Surrogate-model predictions

## P-6m2 WN(0001) on Pm-3m Pd3Sn(111)
ML-r2SCAN+rVV10 results
work of separation: 4.77 J/m²

## Fm-3m AgBr(100) on P-3m1 SrZn2P2(10-11)
ML-r2SCAN+rVV10 results
work of separation: 0.88 J/m²

## tetragonal TiH2(112)/trigonal Ni2In3(10-10)
ML-r2SCAN+rVV10 results
work of separation: 2.63 J/m²

## fcc Cu(100)/rhombohedral ZnTiO3(0001)
ML-r2SCAN+rVV10 results
remark: this method failed a lab check: work of separation
work of separation: 1.31 J/m²

## cubic TiN(100)/ε-Cu15Si4(100)
ML-r2SCAN+rVV10 results
work of separation: 1.79 J/m²

## interface between Ta(110) and Sc-terminated ScB2(11−21)
ML-r2SCAN+rVV10 results
remark: this method has passed no lab check, and failed one on pairs that react
work of separation: 2.7 J/m²

## face-centered cubic Al(110)/hexagonal perovskite Ba5Nb4O15(0001)
ML-r2SCAN+rVV10 results
remark: this method failed a lab check: work of separation
work of separation: 0.7 J/m²

## hexagonal Ti2GaC(10-10)/rhombohedral Bi(01-12)
ML-r2SCAN+rVV10 results
work of separation: 1.41 J/m²

## C2/m Pt3Si(10-1) on P21/c La2Si2O7(011)
ML-r2SCAN+rVV10 results
remark: this method failed a lab check: work of separation
work of separation: 0.96 J/m²

## tetragonal InGaSb2(100) [zincblende (110)]/SiC(110) [F-43m]
ML-r2SCAN+rVV10 results
work of separation: 1.75 J/m²

## B2 LiTl(110)/rhombohedral Sb2TeSe2(0001)
ML-r2SCAN+rVV10 results
remark: this method failed a lab check: work of separation
work of separation: 0.57 J/m²

## TaN(11-20) [P-62m]/trigonal Mg3Sb2(01-11)
ML-r2SCAN+rVV10 results
remark: this method failed a lab check: work of separation
work of separation: 1.09 J/m²

## orthorhombic CrB(111)/bct In(110)
ML-r2SCAN+rVV10 results
work of separation: 1.96 J/m²

## AgMg(110) on Sr-ended SrHfO3(010) (orthorhombic perovskite structure)
ML-r2SCAN+rVV10 results
remark: this method failed a lab check: a work of adhesion's change between two substrates
work of separation: 0.9 J/m²

## orthorhombic ZnSiN2(120)/orthorhombic MgSiN2(120)
ML-r2SCAN+rVV10 results
work of separation: 4.88 J/m²

## tetragonal PbTiO3(210)/rhombohedral Cs2O(10-14)
ML-r2SCAN+rVV10 results
work of separation: 1.69 J/m²